Machine-learning estimates, not calculations

compound, symmetry, case, method, remark, result
4H-SiC, -, Cl on C's site next to N on C's site, ML-HSE06, shallow levels aren't counted, ε(+2/+1) − E_V 2.17 eV
sapphire (Al2O3), -, substitutional Fe on the Al site immediately neighbouring interstitial H, estimated HSE06, shallow levels aren't counted, +2/+1 thermodynamic level (from VBM) 0.7 eV
α-quartz SiO2, -, nearest-neighbour configuration of substitutional Re on the Si site and the C interstitial, ML-predicted HSE06, -, binding energy for Re_Si(0) + C_i(-2) → Re_Si–C_i(-2) 2.01 eV
bixbyite In2O3, Ia-3, Cd on In's site next to Se on O's site, estimated HSE06, shallow levels aren't counted, transition level above valence band (+5/+3) 1.03 eV
B4 ZnO, -, complex of one Si atom in place of a host O atom and the Be_Zn substitutional defect at nearest-neighbour separation, ML-estimated HSE06, shallow levels aren't counted, +2/+1 ionization level above the VBM 1.23 eV
monoclinic ZrO2, -, Si on O's site next to W on Zr's site, ML-HSE06, -, binding energy of the complex formed via Si_O(-2) + W_Zr(-1) → Si_O–W_Zr(-3) 0.7 eV
tetragonal rutile SnO2, -, nearest-neighbor pair of a Zr atom occupying a Sn site and W replacing a Sn atom, ML-predicted HSE06, shallow levels aren't counted, ε(+1/0) − E_V 2.77 eV
bulk hexagonal BN, -, Be on B's site next to Cl on N's site, estimated HSE06, -, binding energy (positive if they attract) (between neutral defects) 5.29 eV
HfO2, Pca21, N occupying one O site and an interstitial Hf atom on neighbouring sites, estimated HSE06, -, reaction energy gain for N_O(-1) + Hf_i(-2) → N_O–Hf_i(-3) 0.1 eV
wurtzite GaN, -, germanium substituting for gallium paired with a Ga_i interstitial, ML-HSE06, -, binding energy of the +2 complex -0.23 eV
zinc-blende GaAs, F-43m, Be on Ga's site next to interstitial O, surrogate HSE06, -, binding energy (positive if they attract) (between neutral defects) 0.35 eV
β-Ga2O3, C2/m, "scandium at a gallium site next to an extra, interstitial fluorine atom", surrogate HSE06, -, binding energy at E_F = the conduction band's bottom 0.59 eV
"crystalline InGaZnO4, with Ga and Zn ordered in rows", -, nearest-neighbour configuration of Sr at a site normally held by In and Ca at a site normally held by In, ML-predicted HSE06, -, binding energy (positive if they attract) (Fermi level at mid-gap) -0.4 eV
w-AlN, -, Ni atom occupying an Al site paired with a Sn atom occupying an Al site, ML-predicted HSE06, -, binding energy when E_F lies at mid-gap 0.54 eV
bixbyite Sc2O3, -, Mg_Sc-Sn_Sc complex, estimated HSE06, shallow levels aren't counted, transition level above valence band (0/-2) 4.55 eV
diamond cubic Si, Fd-3m, interstitial Fe next to interstitial O, ML-HSE06, -, energy released by the reaction Fe_i(0) + O_i(0) → Fe_i–O_i(0) 0.43 eV